Estimated by a model fitted to DFT

ML-r2SCAN+rVV10 predicts that Pm-3m ZrIr3(111) on P4/mmm MnPd(001) has a work of separation of 4.31 J/m².
ML-r2SCAN+rVV10 predicts that ScPt(110) grown on MgB$_7$(010) (remark: this method failed a lab check: work of separation) has a work of separation of 2.77 J/m².
ML-r2SCAN+rVV10 gives YScO$_3$(100) grown on InGaSb$_2$(100) [zincblende (110)] a work of separation of 0.64 J/m².
ML-r2SCAN+rVV10 gives V$_2$O$_5$(001) grown on K$_3$Bi(10$\bar{1}$0) a work of separation of 1.5 J/m².
ML-r2SCAN+rVV10 gives the Ta(110)/WSi-terminated W$_5$Si$_3$(110) interface (remark: this method has passed no lab check, and failed one on pairs that react) a work of separation of 5.1 J/m².
ML-r2SCAN+rVV10 gives Nb$_4$AlC$_3$(0001) grown on TaB(001) a work of separation of 4.65 J/m².
ML-r2SCAN+rVV10 gives Zr(10$\bar{1}$1) grown on V$_2$B$_3$(010) a work of separation of 5.12 J/m².
ML-r2SCAN+rVV10 gives PdAs$_2$(110) grown on Ba$_2$ZnN$_2$(001) (remark: this method failed a lab check: work of separation) a work of separation of 1.19 J/m².
ML-r2SCAN+rVV10 predicts that Ir$_2$P(100) grown on Ti$_2$GaC(0001) has a work of separation of 6.57 J/m².
ML-r2SCAN+rVV10 predicts that Pt$_2$Ge(10$\bar{1}$1) grown on BaTe$_2$(112) (remark: this method failed a lab check: work of separation) has a work of separation of 1.37 J/m².
ML-r2SCAN+rVV10 predicts that YH$_2$(111) grown on 6H SiC(0001)B (remark: this method failed a lab check: work of separation) has a work of separation of 3 J/m².
ML-r2SCAN+rVV10 gives the Al$_3$Sc(111)/Sr-terminated SrMoO$_3$(001) interface (remark: this method has passed no lab check, and failed one on pairs that react) a work of separation of 1.04 J/m².
ML-r2SCAN+rVV10 predicts that Ti(0001) grown on Cs$_2$TeBr$_6$(111) (remark: this method failed a lab check: work of separation) has a work of separation of 1.77 J/m².
ML-r2SCAN+rVV10 predicts that Sb(0001) grown on MgB$_2$(10$\bar{1}$1) has a work of separation of 0.85 J/m².
ML-r2SCAN+rVV10 predicts that HfW$_2$(100) grown on Cu$_2$CdSiTe$_4$(001) (remark: this method failed a lab check: work of separation) has a work of separation of 2.91 J/m².
ML-r2SCAN+rVV10 gives the La(001)/Li$_3$PO$_4$(110) interface (remark: this method failed a lab check: a work of adhesion's change between two substrates) a work of separation of 0.52 J/m².
ML-r2SCAN+rVV10 predicts that TaSi$_2$(10$\bar{1}$0) grown on BiPO$_4$(10$\bar{1}$0) (remark: this method failed a lab check: work of separation) has a work of separation of 1.91 J/m².
ML-r2SCAN+rVV10 predicts that Mo$_3$Ga(100) grown on In(101) has a work of separation of 2.69 J/m².
ML-r2SCAN+rVV10 gives Ta$_2$Ni(211) grown on Pt$_2$Si$_3$(0001) a work of separation of 4.55 J/m².
ML-r2SCAN+rVV10 gives Ho(10$\bar{1}$0) grown on YMg(110) a work of separation of 2.01 J/m².
ML-r2SCAN+rVV10 gives CaGa$_4$O$_7$(100) grown on GeSe(100) a work of separation of 0.85 J/m².
ML-r2SCAN+rVV10 gives the Ta(110)/PtSi(011) interface (remark: this method has passed no lab check, and failed one on pairs that react) a work of separation of 3.8 J/m².
ML-r2SCAN+rVV10 predicts that LaMg(110) grown on YB$_2$(11$\bar{2}$0) has a work of separation of 2.81 J/m².
ML-r2SCAN+rVV10 gives ScNbO$_4$(110) grown on RbLuSe$_2$(10$\bar{1}$4) a work of separation of 0.64 J/m².
ML-r2SCAN+rVV10 predicts that ScSe(100) grown on PbTi$_3$O$_7$(001) (remark: this method failed a lab check: work of separation) has a work of separation of 1.38 J/m².
ML-r2SCAN+rVV10 predicts that Zr$_3$Al$_3$C$_5$(0001) grown on MgTe(10$\bar{1}$0) (remark: this method failed a lab check: work of separation) has a work of separation of 0.93 J/m².
ML-r2SCAN+rVV10 gives MoB$_2$(10$\bar{1}$4) grown on Pd(100) a work of separation of 4.13 J/m².
ML-r2SCAN+rVV10 predicts that NbIr(110) grown on Cu$_2$ZnSnSe$_4$(100) (remark: this method failed a lab check: work of separation) has a work of separation of 2.87 J/m².
ML-r2SCAN+rVV10 gives Mg(10$\bar{1}$1) grown on MnIr(110) a work of separation of 3.06 J/m².
ML-r2SCAN+rVV10 predicts that Im-3m Nb(110) on I4/mcm Ta2Si(101) has a work of separation of 4.22 J/m².
ML-r2SCAN+rVV10 gives SrPd$_5$(0001) grown on cubic La(111) a work of separation of 3.93 J/m².
ML-r2SCAN+rVV10 predicts that LaZn$_5$(0001) grown on SrSi$_6$N$_8$(010) (remark: this method failed a lab check: work of separation) has a work of separation of 1.93 J/m².